Surrogate-model predictions

trigonal MgAl2C2(0001) on a hexagonal ZnO(11-20) substrate | ML-r²SCAN+rVV10 | work of separation 1.87 J/m2
P63/mmc Os(0001) on Pm-3m BaNbO3(111) | ML-r²SCAN+rVV10 | work of separation 3.62 J/m2
hexagonal Mo2GaC(0001) on a tetragonal YSi2(101) substrate | ML-r²SCAN+rVV10 | work of separation 3.94 J/m2
hexagonal Pt2B(0001) on an orthorhombic ZrTe5(021) substrate | ML-r²SCAN+rVV10 | work of separation 1.53 J/m2
TiAl3-type NbGa3(112) on a rhombohedral CaCN2(01-12) substrate | ML-r²SCAN+rVV10 (remark: this method failed a lab check: work of separation) | work of separation 0.85 J/m2
β-Ta2N(10-10) on a hexagonal Tm(10-10) substrate | ML-r²SCAN+rVV10 | work of separation 3.58 J/m2
Fm-3m Co2FeSi(110) on Pm-3m TbMg(110) | ML-r²SCAN+rVV10 | work of separation 2.91 J/m2
cubic TaN(100) on an orthorhombic Na2PtO2(011) substrate | ML-r²SCAN+rVV10 (remark: this method failed a lab check: work of separation) | work of separation 0.92 J/m2
hexagonal Ti(10-10) on a tetragonal Ag2BaGeS4(001) substrate | ML-r²SCAN+rVV10 (remark: this method failed a lab check: work of separation) | work of separation 2.97 J/m2
cubic LaS(100) on a cubic ZnSe(110) substrate | ML-r²SCAN+rVV10 (remark: this method failed a lab check: work of separation) | work of separation 0.87 J/m2
cubic HfC(100) on a tetragonal Ir3Si(001) substrate | ML-r²SCAN+rVV10 | work of separation 3.79 J/m2
Pm-3m CuAu3(100) on I4/mcm CuAl2(110) | ML-r²SCAN+rVV10 | work of separation 3.05 J/m2